ML-r2SCAN+rVV10 with HSE06 band edges predicts that Pnma CaMnO3(010) on an I-42d ZnCN2(110) substrate has a valence offset (film less substrate) of -0.7 eV.

ML-r2SCAN+rVV10 with HSE06 band edges gives P21/m HfS3(001) on P21/c LaVO4(001) a valence offset (film less substrate) of 1.6 eV.

ML-r2SCAN+rVV10 with HSE06 band edges predicts that F-43m CdS(110) on R-3m RbSmSe2(10-14) (remark: 4f levels left out) has a valence offset (film less substrate) of -0.5 eV.

ML-r2SCAN+rVV10 with HSE06 band edges gives C2/c MgGeO3(110) on a R-3m MgAl2Se4(0001) substrate a valence offset (film less substrate) of -2.7 eV.